Neural-network predictions for real and hypothetical materials (not simulated directly):

- magnesium stannide (111) [Fm-3m]/Bi2OS2(001) [P4/nmm] interface: ML-r2SCAN+rVV10 with HSE06 band edges conduction offset (film less substrate) 0.7 eV
- yttrium fluoride (010) [Pnma]/silica(100) [P4_12_12] interface: ML-r2SCAN+rVV10 with HSE06 band edges conduction offset (film less substrate) 1.0 eV
- P42/mnm GeO2(110) on Fm-3m SrS(100): ML-r2SCAN+rVV10 with HSE06 band edges conduction offset (film less substrate) -2.4 eV
- indium monoselenide (0001) [R3m]/BST50(110) [I4mm] [perovskite (100)] interface: ML-r2SCAN+rVV10 with HSE06 band edges conduction offset (film less substrate) -1.1 eV
- gallium antimonide (110) [F-43m]/CaMg2As2(0001) [P-3m1] interface: ML-r2SCAN+rVV10 with HSE06 band edges conduction offset (film less substrate) -0.8 eV
- potassium oxide (110) [Fm-3m]/yttrium fluoride (010) [Pnma] interface: ML-r2SCAN+rVV10 with HSE06 band edges conduction offset (film less substrate) -1.7 eV
- P4/nmm LaCuOSe(100) on I4mm Pb2ZrTiO6(110) [perovskite (100)], fit 2: ML-r2SCAN+rVV10 with HSE06 band edges conduction offset (film less substrate) 0.7 eV
- hafnium oxide (001) [P4_2/nmc]/hafnium oxide (001) [Pbca] interface, fit 3: ML-r2SCAN+rVV10 with HSE06 band edges conduction offset (film less substrate) 0.3 eV
- P42/mnm SnO2(110) on F-43m AlSb(110): ML-r2SCAN+rVV10 with HSE06 band edges conduction offset (film less substrate) -1.6 eV
- magnesium oxide (100) [Fm-3m]/gallium oxide (100) [C2/m] interface, fit 2: ML-r2SCAN+rVV10 with HSE06 band edges conduction offset (film less substrate) 3.1 eV
- bismuth oxyiodide (001) [P4/nmm]/niobium pentoxide (111) [C2/c] interface: ML-r2SCAN+rVV10 with HSE06 band edges conduction offset (film less substrate) -1.0 eV
- zirconium triselenide (001) [P2_1/m]/gallium nitride (110) [F-43m] interface: ML-r2SCAN+rVV10 with HSE06 band edges conduction offset (film less substrate) -1.9 eV
- magnesium dititanate (110) [Cmcm]/molybdenum disulfide (0001) [P6_3/mmc] interface, fit 2: ML-r2SCAN+rVV10 with HSE06 band edges conduction offset (film less substrate) 1.0 eV
- lead sulfide (110) [Fm-3m]/zinc tin arsenide (110) [I-42d] interface: ML-r2SCAN+rVV10 with HSE06 band edges conduction offset (film less substrate) -0.4 eV
- Pna21 MgSiN2(010) on Pa-3 PtAs2(100): ML-r2SCAN+rVV10 with HSE06 band edges conduction offset (film less substrate) 2.7 eV
- tantalum borate (110) [I4_1/amd]/indium monoselenide (0001) [P6_3/mmc] interface: ML-r2SCAN+rVV10 with HSE06 band edges conduction offset (film less substrate) 0.5 eV